{"formula": "Ag2WO3", "sg": "P21/c", "xc": "ML-r2SCAN", "predicted least direct gap with spin-orbit coupling [eV]": 0.79}
{"formula": "BeZrO3", "sg": "R3c", "xc": "ML-r2SCAN", "predicted least direct gap with spin-orbit coupling [eV]": 5.06}
{"formula": "Ba3MgPa2O9", "sg": "P-3m1", "xc": "ML-r2SCAN", "predicted least direct gap with spin-orbit coupling [eV]": 3.36}
{"formula": "YGaO3", "sg": "P-1", "xc": "ML-GW (G₀W₀@r2SCAN)", "predicted least direct gap with spin-orbit coupling [eV]": 6.05}
{"formula": "Sr2LuO3Cl", "sg": "P-3m1", "xc": "ML-HSE06", "predicted least direct gap with spin-orbit coupling [eV]": 4.93}
{"formula": "Ba2LaLuO6", "sg": "R-3", "xc": "ML-r2SCAN", "predicted least direct gap with spin-orbit coupling [eV]": 1.41}
{"formula": "Ba2Te2S6", "sg": "P21/c", "xc": "ML-HSE06", "predicted least direct gap with spin-orbit coupling [eV]": 2.76}
{"formula": "Hf3Cu9Ag3Se8S4", "sg": "P-43m", "xc": "ML-HSE06", "predicted least direct gap with spin-orbit coupling [eV]": 2.21}
{"formula": "CsTl2I3", "sg": "I4/mmm", "xc": "ML-HSE06", "predicted least direct gap with spin-orbit coupling [eV]": 2.76}
{"formula": "PbSnS2", "sg": "P21/c", "xc": "ML-r2SCAN", "predicted least direct gap with spin-orbit coupling [eV]": 1.20}
{"formula": "SrZrO2S", "sg": "P4mm", "xc": "ML-GW (G₀W₀@r2SCAN)", "predicted least direct gap with spin-orbit coupling [eV]": 5.02}
{"formula": "Rb2CaThS4", "sg": "P2/m", "xc": "ML-HSE06", "predicted least direct gap with spin-orbit coupling [eV]": 3.28}
{"formula": "Pb6WO6(FeO3)2", "sg": "Cmcm", "xc": "ML-HSE06", "predicted least direct gap with spin-orbit coupling [eV]": 2.56}
{"formula": "K3TaSe3S", "sg": "R3m", "xc": "ML-r2SCAN+rVV10", "predicted least direct gap with spin-orbit coupling [eV]": 2.51}
{"formula": "LiBaAlTe3", "sg": "Cmcm", "xc": "ML-HSE06", "predicted least direct gap with spin-orbit coupling [eV]": 1.52}
{"formula": "Ac3InSe6", "sg": "Cmc21", "xc": "ML-r2SCAN+rVV10", "predicted least direct gap with spin-orbit coupling [eV]": 2.10}